Estimated by a model fitted to DFT

W on the In site next to a C_i interstitial in bixbyite In2O3 in Ia-3 was studied in estimated HSE06 (remark: shallow levels aren't counted), where its ε(+2/+1) above the valence band maximum equals 2.44 eV. A single C atom replacing Ga adjacent to In occupying one Ga site in cubic GaAs was studied in ML-predicted HSE06 (remark: shallow levels aren't counted), where its position of the +1/-1 level above the VBM equals 1.26 eV. Within ML-predicted HSE06, I on O's site next to a vacancy of Mg in rock-salt MgO (remark: shallow levels aren't counted) is found to have a location of ε(+3/+2) above the valence band edge of 0.54 eV. La substituting for Zr paired with a vacant Zr site in monoclinic ZrO2 in P21/c was studied in ML-estimated HSE06 (remark: shallow levels aren't counted), where its thermodynamic charge transition level (-3/-5) from the valence band equals 2.4 eV. Se on O's site next to interstitial N in monoclinic HfO2 was studied in ML-HSE06 (remark: shallow levels aren't counted), where its ε(+3/+2) − E_V equals 1.73 eV. La on Ge's site next to P on O's site in α-quartz GeO2 in P3121 was studied in ML-estimated HSE06 (remark: shallow levels aren't counted), where its 0/-1 level, VBM-referenced equals 3.91 eV. Within estimated HSE06, As occupying one N site paired with one Al atom in place of a host B atom at nearest-neighbour distance in hexagonal BN (remark: shallow levels aren't counted) is found to have a 0/-1 level relative to the VBM of 4.62 eV. Within ML-predicted HSE06, the Hf_Ga-Mn_Ga pair in wurtzite GaN (remark: shallow levels aren't counted) is found to have a +1/0 charge-state transition energy above the VBM of 1.2 eV.